In place of calculations or measurements, all entries below give a machine-learned model's estimate of what the named method would yield. Some random noise has been added.

Going by ML-estimated HSE06, the defect-defect binding energy for the Ni_i defect trapped at a single O vacancy in HfSiO4 (remark: all defects neutral) should be 3.53 eV.
Density functional theory with ML-estimated HSE06 puts the pairwise binding energy for Nb at an interstitial site directly beside the Cu interstitial in WS2 (P63/mmc) (remark: all defects neutral) at 1.81 eV.
Using ML-estimated HSE06, we find that the association energy (energy released on pairing, with all species neutral) for Cd occupying one Ga site directly beside an extra Mn atom between lattice sites in β-Ga2O3 is 4.5 eV.
ML-estimated HSE06 | a complex of the Br_S substitutional defect and an extra Ru atom on the monolayer at nearest-neighbour separation in monolayer MoS2 | binding energy (energy released when two neutral defects form a neutral pair) | 1.95 eV
For a pair of adjacent defects in rhombohedral LaAlO3 comprising C occupying one O site and Ti substituting for Al, the pair stabilization energy (energy saved by combining two neutral defects into a neutral complex) expected from ML-estimated HSE06 is 3.87 eV.
For the neutral-pair binding energy of C with Cd on a host lattice site sitting right next to a vacant C site, ML-estimated HSE06 yields 9.08 eV.
ML-estimated HSE06 neutral complex binding energy for the first-neighbour pair formed by Ba substituting for Ga and Cl at an interstitial site in GaAs (F-43m): 1.57 eV.
If ML-estimated HSE06 is used for H substituting for O and the Nb-on-Ge substitution side by side in GeO2 (P42/mnm), the resulting complex binding energy (sum of the two neutral formation energies minus that of the neutral pair) is 1.17 eV.
With the ML-estimated HSE06 functional, the pair binding strength (energy by which the neutral pair lies below its separate neutral constituents) for Cl at a site normally held by P next to the Cl_P substitutional defect in GaP works out to 0.1 eV.
In the case of a complex of one Y atom in place of a host La atom and Ga at a site normally held by La at nearest-neighbour separation in hexagonal La2O3, the binding energy (separated minus paired, all defects neutral) from ML-estimated HSE06 is about 0.75 eV.
Q: What is the ML-estimated HSE06 pairing energy (isolated neutral defects minus neutral pair, positive if bound) for the nearest-neighbour pair of the Se_N substitutional defect and interstitial Pd in Si3N4? A: 0.5 eV.
In ML-estimated HSE06, the neutral binding energy (referenced to the two isolated neutral defects, positive if pairing is favoured) associated with the 1NN complex of one Se atom in place of a host O atom with Be at a site normally held by Si in SiO2 is 3.69 eV.
Property: defect-pair binding energy; system: the F-on-N substitution with a single N interstitial as its nearest neighbour in GaN (P63mc) (remark: all defects neutral); ML-estimated HSE06 value: 3.8 eV.
Note on the first-neighbour pair formed by the S_O substitutional defect and Ag at an interstitial site in monoclinic HfO2: binding energy (cost of moving the two defects far apart, all species neutral) with ML-estimated HSE06 is 0.4 eV.
Question: For one Y atom in place of a host La atom with the Bi-on-O substitution as its nearest neighbour in La2O3 (P-3m1), what is the neutral-state binding energy in ML-estimated HSE06? Answer: about 0.2 eV.
For the 1NN complex of a single Au interstitial with Li on the Ga sublattice in InGaAs2 (P-4m2), the ML-estimated HSE06 binding energy (cost of moving the two defects far apart, all species neutral) is 2.24 eV.
The table lists the ML-estimated HSE06 pair binding energy (energy of the isolated neutral defects minus that of the neutral pair) for the nearest-neighbour pair of one Bi atom in place of a host O atom and the Au-on-Hf substitution in HfO2 (Pca21) as 4.5 eV.
